Machine-learning estimates, not calculations

Interstitial Be with charge +2 in zinc-blende AlAs was studied in ML-predicted r2SCAN, where its diffusion barrier equals 0.49 eV.
The O_As-V_As pair in charge state -2 in GaAs (zinc-blende) was studied in ML-predicted r2SCAN, where its migration energy equals 2.64 eV.
Nb_Ga bound to a nearest-neighbour Ga vacancy with charge -1 in GaP (zinc-blende) was studied in ML-r2SCAN, where its diffusion barrier equals 2.25 eV.
Au_i in the +1 charge state in YOF (rhombohedral) was studied in estimated r2SCAN, where its long-range migration barrier equals 1.39 eV.
Ge migration by the interstitial mechanism in InP [F-43m] (zinc-blende, charge +1) was studied in ML-predicted HSE06, where its migration enthalpy equals 0.98 eV.
Within estimated r2SCAN, Co_int^+3 in In0.5Ga0.5As, with In and Ga in alternate (001) planes (the real alloy is mostly random) is found to have a migration energy of 0.75 eV.
Tantalum migration by the interstitial mechanism in ZnTe [F-43m] (zinc-blende, charge +5) was studied in ML-estimated r2SCAN, where its migration energy equals 1.97 eV.
Interstitial Pt in the 0 charge state in ZnSe [F-43m] (zinc-blende) was studied in ML-predicted r2SCAN, where its migration barrier equals 0.63 eV.
Within surrogate r2SCAN, vacancy-mediated Co_Si (V_Si partner) in the +2 charge state in 3C-SiC is found to have a diffusion barrier of 5.53 eV.
Within estimated HSE06, the +2 state of interstitial Ta atoms in ZrSiO4 (zircon-type) is found to have a hopping barrier for long-range diffusion of 0.54 eV.
Within estimated HSE06, the +2 state of Pd atom at an interstitial site in C (diamond-cubic) is found to have a migration barrier of 3.27 eV.
Cr(i) [0] in GeO2 (rutile) was studied in estimated r2SCAN, where its rate-limiting migration barrier equals 0.94 eV.